These calculated values have been blurred a little, so none is exact

Zr on Si's site next to a vacancy of O in low quartz (SiO2) was studied in approximate HSE06 (remark: Zr_Si–v_O(+2) may not be converged), where its energy of the +2/0 transition below the conduction band bottom equals 4.32 eV.
Within approximate HSE06, substitutional Ge on the Zr sublattice paired with an O interstitial in monoclinic ZrO2 is found to have a transition level below conduction band (+1/0) of 4.48 eV.
The Si_Hf-V_O complex in monoclinic HfO2 was studied in approximate HSE06, where its +2/0 level below the conduction band minimum equals 2.33 eV.
P at a Si site paired with S on the Si site in silicon was studied in approximate HSE06, where its charge transition level (+1/0) below the conduction band minimum equals -0.06 eV.
S substituting for Ge in germanium was studied in approximate HSE06, where its charge transition level (+2/+1) below the conduction band minimum equals 0.76 eV.
Within approximate HSE06, a complex of Mg substituting for Al and Y at an Al site in α-Al2O3 is found to have a depth of the +1/0 level below the CBM of 7.62 eV.